Estimates from a network trained on simulations for possibly hypothetical materials.

ML-r²SCAN+rVV10, against HSE06's band edges gives the point defect P<sub>Se</sub> in Li<sub>4</sub>In<sub>6</sub>Se<sub>11</sub> [C2] a defect's deepest level, from the nearer band edge of 0.87 eV.
ML-r²SCAN+U shifted to the HSE06 gap gives Cr<sub>4</sub>OF<sub>11</sub> [Imm2] a direct absorption at 589 nm of 0.0 per μm.
ML-r²SCAN+U gives MgMn<sub>6</sub>O<sub>13</sub> [P-1] a largest atomic moment of 2.73 μB.
ML-DFT-r2SCAN predicts that Zn<sub>3</sub>HgSe<sub>4</sub> [I-42m] has a hole mass (in the ab plane) of 0.63 m_e.